Q: What does ML-r2SCAN with HSE06 band edges give for a missing Be atom (v_Be) in Be₃WN₄ (P6₃mc) (in the growth environment that most promotes this defect) (remark: further charges may be stable)?
A: The formation energy with Fermi level in mid gap is 3.15 eV.

Task: estimate the ML-r2SCAN+U result for Mn2AlO6 (P-31m).
Answer: shear modulus 125 GPa

Task: estimate the ML-DFT (r2SCAN) result for MgAlNiAg (R3).
Answer: plasma frequency 5.09 eV

Task: estimate the ML-HSE06 + SOC result for GaN/In₀.₁₈₇₅Al₀.₂₅Ga₀.₅₆₂₅N on In₀.₁₂₅Ga₀.₈₇₅N(0001) (remark: this method failed a lab check).
Answer: electron barrier from the first layer into the second -0.17 eV

Q: What does ML-DFT (r2SCAN) give for a (100)-oriented ZnRuS₄ surface (P2₁/c)?
A: The surface energy is 0.63 J/m².

Task: estimate the ML-r2SCAN with hybrid band edges result for amorphous LaGaO3 on monolayer MoS2 (remark: a learned potential made the glass; this method failed a lab check).
Answer: electron barrier 2.72 eV

Q: What does ML-hybrid DFT (HSE06) give for TiV₂WO₁₀ (P2₁)?
A: The estimated band gap is 3.27 eV.

Task: estimate the ML-HSE06 + SOC result for GaAs₀.₃₁₂₅Sb₀.₆₈₇₅/In₀.₁₈₇₅Al₀.₈₁₂₅As₀.₄₃₇₅Sb₀.₅₆₂₅ on GaSb(001) (remark: this method failed a lab check).
Answer: electron barrier from the first layer into the second 0.64 eV